RbPdP$_2$Te$_7$ (I$\bar{4}$2m)
functional: ML-r2SCAN+rVV10 and HSE06
ionic permittivity: 4.9

Mg$_2$Al$_2$S$_5$ (P2$_1$)
functional: ML-DFT-r2SCAN
largest thickness coupling k2: 1.54 %

Sn(110)/zinc-blende BN(110) stack
functional: ML-r2SCAN+rVV10
shortest distance across: 2.55 Å

Co$_2$SnGe$_2$Bi (P2/m)
functional: ML-DFT-r2SCAN
reflectance (650 nm): 53.6 %